Estimates, from a fitted model

For each compound: ML-estimated thermal conductivity k [W/(m K)]; ML-estimated melting point [K]; ML-estimated heat of formation [eV/atom]
In5CuSb2 | 19.3 580 -0.09
Ca0.95Sr0.05F2 | 6.4 1600 -4.24
CeOPSe2 | 1.23 1300 -1.82
BeAl2SnAs3P | 10.2 1500 -0.40
CsAs2F7 | 0.91 440 -2.41
SnTl2S2 | 0.61 750 -0.41
Rb3LaTe2O9 | 1.50 1600 -2.04
SrTe3 | 2.01 1100 -0.95
Ca3Al12Fe4 | 7.8 1300 -0.33
CsNa2Cl3 | 1.30 910 -2.19
NaK2I3 | 1.10 820 -1.62
TiCu2Se6 | 1.87 990 -0.55
GeSbSe3 | 1.03 840 -0.29
BeSnP2 | 19.3 1400 -0.28
Mg3Ge2Te6 (P-31c) | 1.27 1000 -0.61
B3GdO10Sr4 | 1.53 1800 -3.25
CaBaCrTe3F | 0.86 1300 -1.78